Estimates from a network trained on simulations for materials that may not exist (not simulated directly):

[ML-r²SCAN+rVV10 with HSE06 band edges] rhombohedral AlMgScSe5Zn in R3m, Al on the Sc site (Al_{Sc}), Δμ at the growth limit of lowest defect ΔH_f (remark: further charges may be stable): defect formation energy with E_F halfway between the VBM and CBM = 0.14 eV
[an ML model of the study of adsorption in HSE06 (starting from r²SCAN's structures)] orthorhombic Pd2Zr in Pnma, (013) facet: E_ads of OH (HSE06) = -1.73 eV
[ML-r2SCAN] orthorhombic Cu3Pd9Pt3Ti2 in Pmmm: enthalpy of formation = -0.41 eV/atom
[ML-r²SCAN+rVV10] amorphous Si68K26Li6 oxide (remark: a learned potential made the glass): ΔE_form = -2.85 eV/atom
[ML-r2SCAN] cubic Sc in Im-3m, (110) facet: ΔE_ads(NH3) at the r²SCAN level = -1.17 eV
[ML-r2SCAN] hexagonal Co4Ni3 in P6_3/m: α_V/3 at 300 K = 11.4 ppm/K
[ML-r²SCAN and HSE06] trigonal Mg7O9Ru2 in P-31m: low-frequency dielectric constant = 10.9
[ML-PBEsol] monoclinic Ba2Gd4NiO12Y2 in P2_1: low-frequency dielectric constant = 24.6
[ML-HSE06] Ge2ON2 in P-62m, N on Ge's site (remark: further charges may be stable): transition level ε(0/−) measured from the VBM = 2.69 eV
[ML-r2SCAN] Ag2ZrTeO6 in R-3, (11-23) surface: ionization potential (IP) = 5.43 eV
[ML-r2SCAN] tetragonal Nb5Ta4Zr in P4/mmm: enthalpy of formation = 0.05 eV/atom
[ML-r²SCAN+rVV10 with HSE06 band edges] Ccce AuSn4(010) on Fm-3m SrSe(100) (remark: this method failed a lab check): n-type Schottky barrier height = 1.32 eV
[ML-r²SCAN with HSE06's shift] a-Ge15Sb7Se78 (at.%) (remark: a learned potential made the glass; this method failed a lab check): estimated Tauc optical gap = 1.60 eV
[ML-r²SCANh] tetragonal Be2N2Zn in I4/mmm: clamped-ion dielectric permittivity ε(∞) = 4.72
[ML-r2SCAN] rhombohedral DyInO3 in R3m: clamped-ion dielectric permittivity ε(∞) = 4.06
[ML-r2SCAN] hexagonal BaMo3Sb3 in P6_3/m: estimated bandgap energy = 0.00 eV
[ML-r2SCAN] Mo, Al in dilute solid solution: ΔH_sol (elemental solute reference) = -0.65 eV
[ML-vdW-DF3-opt2] rhombohedral Al2MnSbScSe4 in R-3m: estimated bandgap energy = 0.04 eV
[ML-r2SCAN] Sn in I4/mmm, dilute Zr solute: ΔH_sol (elemental solute reference) = 0.17 eV
[ML-HSE06] monoclinic ScSe3Y in C2/m, substitutional Br on the Se site (Br_{Se}) (remark: further charges may be stable): transition level ε(+/0) measured from the VBM = 1.40 eV
[ML-r²SCAN+rVV10] monoclinic CH4FCaNa3O7P2 in P2_1/m: electron band mass = 0.59 m₀
[ML-r2SCAN] tetragonal BaClO9Ra2Si2 in P4_2/m: low-frequency dielectric constant = 11.1
[ML-r²SCAN+rVV10 with HSE06 band edges] CsF(100) grown on GaAs(110): valence band lineup (CsF measured from GaAs) = -1.94 eV
[ML-r2SCAN] rhombohedral Au4Mg2ScY in R-3m: plasma energy ħω_p = 5.43 eV